Please note that all values here are machine-learned estimates of the indicated method's results, not actual calculations or measurements. Some random noise has been added.

For the Ca/SiGe(001) interface with the Zn_i defect (remark: an idealized interface), ML-estimated r2SCAN gives the segregation energy (final minus initial energy as the dopant leaves the semiconductor interior for the best interface site) as about -3.55 eV.
For reference, the ML-estimated r2SCAN best-site segregation energy for Te at a site normally held by Si at the junction of amorphous Y2Zr2O7 and Si3Ge(001) (remark: an idealized interface; a learned potential made the glass) is about -1.35 eV.
Going by ML-estimated r2SCAN, the interface segregation energy for the H_i defect at the boundary between Si(111) and a film of Pd (fcc) (remark: an idealized interface) should be -0.9 eV.
ML-estimated r2SCAN | the CaBi2/SiGe(001) interface with Sb at a site normally held by Si (remark: an idealized interface) | interfacial segregation energy (energy at the preferred interface site, taking the semiconductor interior as zero) | -1.1 eV
With the ML-estimated r2SCAN functional, the segregation energy per atom (most stable interface position minus a position inside the semiconductor) for the Al_Si substitutional defect at the interface of Si(110) with an overlayer of Zr3Cu4Si2 (remark: an idealized interface) works out to -1.4 eV.
ML-estimated r2SCAN | the Zn-on-Si substitution where Pb meets Si(001) (remark: an idealized interface) | best-site segregation energy | about -1.52 eV
Going by ML-estimated r2SCAN, the interface segregation energy (lowest-energy interface site minus semiconductor bulk site) for substitutional Bi on the Ge site at the HfSn/Ge(001) interface (remark: an idealized interface) should be about -1.1 eV.
The ML-estimated r2SCAN data give the bulk-to-interface segregation energy for Na at an interstitial site at the TiNi2Ga (relaxed from COD 1522461)/Si(111) interface (remark: an idealized interface) as -0.8 eV.
At the ML-estimated r2SCAN level, the bulk-to-interface transfer energy (dopant energy at the best interface site minus that in the semiconductor) for one Ag atom in an interstitial position at the interface of Pd (fcc) on Si(110) (remark: an idealized interface) is -2.27 eV.
If you need the interface segregation energy (referenced to the dopant inside the semiconductor, negative if the best interface site attracts it) for a single Sc interstitial where ScPd3 (relaxed from COD 1523568) meets Si(111) (remark: an idealized interface), ML-estimated r2SCAN gives -2.21 eV.
In this work, the dopant segregation energy (positive if the dopant prefers the semiconductor interior to every interface site) for a substitutional Se atom at the interface of Lu (hcp) on Si(110) (remark: an idealized interface) at the ML-estimated r2SCAN level is -3.8 eV.
For Bi on the Si sublattice at the plane of contact between Eu and Si(001) (remark: an idealized interface), the bulk-to-interface transfer energy (dopant energy at the best interface site minus that in the semiconductor) at the ML-estimated r2SCAN level of theory is about -1.5 eV.
ML-estimated r2SCAN predicts the solute segregation energy (energy with the dopant at its preferred interface site less that with it in the semiconductor) for an extra Al atom between lattice sites placed at the amorphous Al0.9Mg0.1O1.45-on-SiGe(001) interface (remark: an idealized interface; a learned potential made the glass) to be -3.11 eV.
With the ML-estimated r2SCAN functional, the dopant segregation energy for the Sn-on-Si substitution at an interface site in the amorphous Si0.7Ge0.3O2/Si(001) stack (remark: an idealized interface; a learned potential made the glass) works out to about -0.43 eV.
The ML-estimated r2SCAN result for the interface segregation energy (lowest-energy interface site minus semiconductor bulk site) of an interstitial Pt atom sitting between the Sr film and the Si(111) surface (remark: an idealized interface) is about -3.0 eV.
Note on a substitutional Bi atom where ScZn meets Si(001) (remark: an idealized interface): bulk-to-interface segregation energy with ML-estimated r2SCAN is about -1.8 eV.
Estimated solute segregation energy (energy with the dopant at its preferred interface site less that with it in the semiconductor) for substitutional C at the Lu/SiGe(110) interface (remark: an idealized interface) (ML-estimated r2SCAN): about -1.9 eV.
